AgMgScTe3 (space group Cm), (31-1) surface / ML-r2SCAN+rVV10 / surface energy per unit area: 0.5 J/m^2
(210) Co₂ZnIn surface (space group Fm3̄m, no. 225) / ML-r2SCAN / surface energy per unit area: 1.5 J/m^2
(303̄1) Sc₄BeN₄ surface (space group P6/mmm, no. 191) / ML-PBEsol / surface energy per unit area: 1.9 J/m^2
(112) SrZnIn surface (space group Pnma, no. 62) / ML-r2SCAN / surface energy per unit area: 0.7 J/m^2
(110) Sc₂Nb₃In surface (space group P4/mmm, no. 123) / ML-r2SCAN / surface energy per unit area: 1.5 J/m^2
(001) Mg₆Zn₉In₂Cu₃Pd₁₆ surface (space group P2/m, no. 10) / ML-r2SCAN / surface energy per unit area: 1.1 J/m^2
(112̄1) Sr₂ZnF₆ surface (space group P3₁12, no. 151) / ML-r2SCAN+rVV10 / surface energy per unit area: 0.7 J/m^2
(202̄1) Zr₄TiAl₇Mo₂ surface (space group P6/mmm, no. 191) / ML-r2SCAN / surface energy per unit area: 2.0 J/m^2
(102) AgGe surface (space group I4/mmm, no. 139) / ML-r2SCAN / surface energy per unit area: 0.5 J/m^2
RhAuTe4 (space group P2/c), (011) surface / ML-r2SCAN+rVV10 / surface energy per unit area: 0.6 J/m^2
(101) Al₄Si₂Mo₆N₁₅ surface (space group P1̄, no. 2) / ML-r2SCAN / surface energy per unit area: 2.3 J/m^2
(001) YBiO₂Br₂ surface (space group Pmm2, no. 25) / ML-r2SCAN / surface energy per unit area: 0.1 J/m^2